Properties predicted by machine learning (not calculations):

BaZnSe₂O₈ (P312), 300 K by ML-DFT-r2SCAN => lattice thermal conductivity κ_pure of isotopically pure material 1.46 W/(m·K)
Ba2CaPtWSeO11 (P-1), at 300 K by ML-DFT-r2SCAN => lattice thermal conductivity κ_pure of isotopically pure material 2.20 W/(m·K)